These calculated values have been blurred a little, so none is exact

compound, case, theory, remark, binding energy of the -2 complex [eV]
4H-SiC, Mg_Si-V_Si complex, approximate HSE06, Mg_Si–v_Si(-2) can rearrange into a lower defect; Mg_Si–v_Si can rearrange into a lower defect; v_Si can rearrange into a lower defect, -0.44